{"compound": "a-ZrO2–SiO2 (54 mol% ZrO2, 46 mol% SiO2)", "method": "ML-r2SCAN with HSE06's shift", "remark": "a learned potential made the glass; this method failed a lab check", "predicted optical gap E_opt from Tauc extrapolation [eV]": 5.49}
{"compound": "hexagonal LaRhSb", "space_group": "P63/mmc", "system": "(11-22) face", "method": "ML-RPBE", "adsorption energy of atomic oxygen at the GGA-RPBE level [eV]": -1.12}
{"compound": "P-4m2 AlInAs2(100) [zincblende (110)] contacted by I4/mcm Ni2B(110), coincidence cell 2", "method": "ML-r2SCAN+rVV10 with HSE06 band edges", "remark": "this method failed a lab check", "barrier height Φ_Bn [eV]": 0.67}
{"compound": "C4H4O4Br2", "space_group": "P1", "system": "(110) surface, from the bulk band edges", "method": "ML-HSE06", "E_vac − E_VBM [eV]": 7.28}
{"compound": "I4/mmm In(110)/P3121 GaAsO4(01-12) interface", "method": "ML-r2SCAN+rVV10", "remark": "this method failed a lab check", "ideal work of separation (W_sep) [J/m^2]": 0.93}
{"compound": "amorphous SiO2/HfO2 with a mixed-oxide dipole layer (50% Al, 50% V)", "method": "ML-r2SCAN", "remark": "a learned potential made the glass; this method failed a lab check; the HfO2 is largely crystalline", "change in threshold voltage [V]": 0.029}
{"compound": "BaCdTe2", "space_group": "P3m1", "system": "(0001) surface, from the bulk band edges", "method": "ML-HSE06", "E_vac − E_VBM [eV]": 5.60}
{"compound": "trigonal germanium oxide (GeO2)", "space_group": "P3221", "system": "(01-11) face", "method": "ML-r2SCAN", "E_vac − E_VBM [eV]": 8.32}
{"compound": "Au(111) bonded to VB(101) (CrB type)", "method": "ML-r2SCAN+rVV10", "remark": "this method failed a lab check", "separation work [J/m^2]": 2.83}
{"compound": "monoclinic TlSbO", "space_group": "C2/m", "method": "ML-r2SCAN", "formation energy from the elements [eV per atom]": -0.72}
{"compound": "Fm-3m Na2O(111)/R-3m B6As(0001) interface", "method": "ML-r2SCAN+rVV10", "remark": "this method failed a lab check", "ideal work of separation (W_sep) [J/m^2]": 0.47}
{"compound": "rhombohedral molybdenum diboride (MoB2)", "space_group": "R-3m", "method": "ML-r2SCAN", "average linear thermal expansion coefficient at room temperature [ppm/K]": 4.9}
{"compound": "R-3m B6As(0001) on a P-4m2 CdZnTe2(112) [zincblende (110)] substrate", "method": "ML-r2SCAN+rVV10 with HSE06 band edges", "band offset VBM(B6As) − VBM(CdZnTe2) [eV]": -0.86}
{"compound": "monoclinic Sr6As5", "space_group": "C2/m", "system": "(131) face", "method": "ML-r2SCAN", "vacuum work function [eV]": 3.38}
{"compound": "orthorhombic TlPbZrNbO6", "space_group": "Aem2", "system": "(100) face", "method": "ML-r2SCAN", "E_vac − E_VBM [eV]": 5.45}
{"compound": "Sc(0001) contact to PtTe2 monolayer", "method": "ML-r2SCAN+rVV10 with HSE06 band edges", "remark": "this method failed a lab check", "barrier height Φ_Bn [eV]": 1.00}
{"compound": "CdZnAs4", "space_group": "P-1", "method": "ML-r2SCAN", "remark": "without LO-TO splitting", "ω_max(Γ) [1/cm]": 271}
{"compound": "a-Hf0.43Si0.38Al0.19O1.74N0.11", "method": "ML-r2SCAN+rVV10", "remark": "a learned potential made the glass", "Young's modulus [GPa]": 115}
{"compound": "4H-SiC covered by a-Nb0.6B0.4O2.1", "method": "ML-r2SCAN with hybrid band edges", "remark": "a learned potential made the glass; this method failed a lab check", "band offset CBM(Nb0.6B0.4O2.1) − CBM(4H-SiC) [eV]": 0.10}
{"compound": "Y3Nb/a-ZrO2 stack, with 2 O/nm² at the interface", "method": "ML-r2SCAN", "remark": "a learned potential made the glass; this method failed a lab check", "eWF [eV]": 3.52}
{"compound": "triclinic NaLiCa3TlGaF12", "space_group": "P-1", "system": "(001) face", "method": "ML-r2SCAN", "surface formation energy [J/m^2]": 0.31}
{"compound": "a-Ge18Te37Se45 (at.%)", "method": "ML-r2SCAN with HSE06's shift", "remark": "a learned potential made the glass; this method failed a lab check", "predicted optical gap E_opt from Tauc extrapolation [eV]": 1.03}
{"compound": "orthorhombic Y6In2Te2OsO12", "space_group": "Cmc21", "method": "ML-r2SCAN", "modulus of rigidity (G) [GPa]": 46.6}
{"compound": "YRh/GaN(000-1)", "method": "ML-r2SCAN with HSE06 band edges", "remark": "this method failed a lab check", "barrier height Φ_Bn [eV]": 0.96}
{"compound": "rhombohedral KTlSrNb6Br18", "space_group": "R3", "method": "ML-HSE06", "formation energy from the elements [eV per atom]": -1.25}
{"compound": "a-Y2O3–B2O3–Al2O3 (45 mol% Y2O3, 41 mol% B2O3, 14 mol% Al2O3)", "method": "ML-r2SCAN with HSE06's shift", "remark": "a learned potential made the glass; this method failed a lab check", "predicted optical gap E_opt from Tauc extrapolation [eV]": 6.25}
{"compound": "amorphous Hf0.9Sc0.1O1.95 on Ge", "method": "ML-r2SCAN with hybrid band edges", "remark": "a learned potential made the glass; this method failed a lab check", "band offset CBM(Hf0.9Sc0.1O1.95) − CBM(Ge) [eV]": 2.71}
{"compound": "monoclinic PdIn3Sn", "space_group": "C2/m", "system": "(11-1) face", "method": "ML-r2SCAN", "vacuum work function [eV]": 4.12}
{"compound": "tetragonal Tl2CdI2Cl2", "space_group": "P4/nmm", "method": "ML-r2SCAN+rVV10", "predicted E_gap [eV]": 2.57}
{"compound": "amorphous Ag21Te41In38", "method": "ML-r2SCAN with HSE06's shift", "remark": "a learned potential made the glass; this method failed a lab check", "predicted optical gap E_opt from Tauc extrapolation [eV]": 0.65}
{"compound": "orthorhombic Li2MgSe2S2O4", "space_group": "Immm", "system": "evaluated at temperature T = 300 K", "method": "ML-r2SCAN+U", "lattice contribution to thermal conductivity in the isotopically pure limit [W/(m K)]": 4.1}
{"compound": "bct indium metal", "system": "Zr as a dilute alloying solute", "method": "ML-r2SCAN", "solution energy referenced to the solute's elemental chemical potential [eV]": -0.50}